# Machine-learning estimates for known or invented materials (not calculations)

[ML-DFT (r2SCAN)] cubic lanthanum nickel oxide (LaNi7O12) (Im-3, cubic), (1 1 0)-oriented surface: adsorption energy of OH by r2SCAN = 0.47 eV
[ML-DFT (r2SCAN)] orthorhombic Pt4Ir10Zr6Mg3Y2 (Immm, orthorhombic): bulk modulus = 187 GPa
[ML-r2SCAN+rVV10] amorphous Ge46Al16In13Te25 (remark: a learned potential made the glass): density = 5.28 g/cm³
[ML-DFT (r2SCAN)] orthorhombic intermetallic Nb4Rh (Fmmm, orthorhombic), Nb_Rh + Rh_Nb antisite pair, charge: 0: energy to exchange two nearby atoms = 0.42 eV
[ML-HSE06 with spin-orbit coupling] orthorhombic GaInGeSbAs (Pnc2, orthorhombic): predicted band gap = 0.28 eV
[ML-DFT (r2SCAN)] orthorhombic intermetallic WPt (Cmmm, orthorhombic), Pt_W + W_Pt antisite pair, charge: 0: energy to exchange two nearby atoms = 1.54 eV
[an ML model of a dielectric-dependent hybrid with spin–orbit coupling] KSbO3/NaSbO3 heterojunction, pseudomorphic on LSAT(001) (remark: this method failed a lab check): electron barrier from the first layer into the second = 1.44 eV
[ML-RPBE] (1 1 0) cubic intermetallic Cu3Al surface (Fm-3m, cubic): adsorption energy of O by RPBE = -0.14 eV
[ML-r2SCAN+rVV10 with HSE06 band edges] rhombohedral InSe(0001) covered by AuSn4(010) (remark: this method failed a lab check): electron barrier = -0.16 eV
[ML-DFT (r2SCAN)] crystalline Ni3Ir on amorphous HfO2 (remark: a learned potential made the glass; this method failed a lab check): effective work function = 4.76 eV
[ML-r2SCAN+rVV10 with HSE06 band edges] ZnV2O6(001)/Si(100), fit 4: valence offset (film less substrate) = -2.54 eV
[ML-r2SCAN+rVV10 with HSE06 band edges] SnS2(0001)/BaAl2O4(10-10): valence offset (film less substrate) = -0.15 eV
[ML-DFT (r2SCAN)] Zn4AsSe2I (I-42m), (001) surface: surface energy = 0.44 J/m2
[ML-r2SCAN+rVV10] HfSiS(001)/AgAuF4(112) interface (remark: this method failed a lab check): work of separation = 1.12 J/m²
[ML-DFT (r2SCAN)] amorphous SiO2/HfO2 with an oxide layer of 75% Sr and 25% V (remark: a learned potential made the glass; this method failed a lab check; the HfO2 is largely crystalline): threshold shift = -0.917 V
[ML-DFT (r2SCAN)] TiRhFe3B (P6/mmm), (10-11) surface: adsorption energy of COOH by r2SCAN = -2.23 eV
[ML-hybrid DFT (HSE06)] (1 0 0) monoclinic Tl2Te3Se4 surface (C2/c, monoclinic), from the bulk band edges: ionization potential = 4.98 eV
[ML-r2SCAN with HSE06 band edges] AlZn2GaBi2O10 (Pmc21), Al on Bi's site, in the growth that favours it most (remark: further charges may be stable): formation energy with Fermi level in mid gap = 2.52 eV
[ML-DFT (r2SCAN)] tetragonal strontium palladium phosphide (SrPd2P2) (I4/mmm, tetragonal), Pd_Sr + Sr_Pd antisite pair, charge: 0: energy to exchange two nearby atoms = 4.17 eV
[ML-DFT (r2SCAN)] (1 -1 1) triclinic intermetallic Ba8In2Ga surface (P-1, triclinic): surface energy = 0.41 J/m2
[ML-DFT (r2SCAN)] monoclinic CsSeO2Cl (P21/m, monoclinic): hole mass = 1.18 m_e
[ML-r2SCAN with HSE06 band edges] orthorhombic Sr2Si5N8 (Pmn21, orthorhombic), Hf-on-Si substitution (Hf_Si) (remark: further charges may be stable): transition level above valence band (0/-1) = 4.36 eV
[ML-r2SCAN+rVV10] amorphous Sb14As6Se71S9 (remark: a learned potential made the glass): density = 4.44 g/cm³
[ML-hybrid DFT (HSE06)] LaTm2Bi2HCO10 (P3m1): electronic permittivity = 4.21